Rough figures, taken from calculations and perturbed at random.

Approximate r2SCAN | Si_i migration in rutile titania (4+ charge state) | upper bound on the 3D migration barrier | 1.4 eV
Approximate HSE06 | Cr_i migration in ordered zinc blende InGaAs2 (1+ charge state, unpaired electrons: 5) | energy barrier for migration within the (0 0 1) plane | about 0.7 eV
Our approximate r2SCAN estimate of the migration barrier along [0 0 1] for Mn_i migration in zircon-type ZrSiO4 (3+ charge state, unpaired electrons: 4) is 0.76 eV.
Based on approximate HSE06, the pairing energy ((Lu_Hf–Zr_Hf)^• formed from Lu_Hf^• + Zr_Hf^×, isolated defects minus complex) for the lutetium-zirconium pair (LuHf–ZrHf) in baddeleyite-type hafnium dioxide is estimated at about -0.1 eV.
Property: metastable charge-state transition level (0/1-) referenced to the VBM; system: a substitutional strontium impurity at the zirconium site (SrZr) in m-zirconium oxide (remark: the host may rearrange around Sr_Zr(0)); approximate PBE0 value: 2.25 eV.
The predicted pairing energy ((C_Ge–Si_Ge)^× formed from C_Ge^× + Si_Ge^×, isolated defects minus complex) for the carbon-silicon pair (CGe–SiGe) in Ge (germanium), using approximate HSE06, is about 0.16 eV.
Property: CBO (WTeS − MoS2); system: the WTeS/MoS2 vdW heterojunction; approximate r2SCAN+rVV10 with HSE06 band edges value: 0.2 eV.
Checked the approximate r2SCAN charge-state transition level (0/2-) referenced to the VBM for the scandium-copper pair (Sc_Hf–Cu_i) in monoclinic hafnium dioxide and got about 4.1 eV.
This section concerns the aluminum-aluminum pair (AlHf–AlHf) in monoclinic hafnium dioxide (P2_1/c), whose ΔE relative to the closest pair (lowest found, q = -2, d = 4.54 Å) in approximate r2SCAN is about 0.0 eV.
Evaluating the grain-boundary segregation free energy ΔG_seg for Al alloyed with F (T = 800 K) with approximate r2SCAN gives about -0.7 eV.
With the approximate r2SCAN functional, the maximum saddle-point energy of jumps in which the solute moves for As migration by the vacancy mechanism in AlN (P63mc, wurtzite, on N's site, paired with a vacancy of N, charge +1) works out to about 3.35 eV.
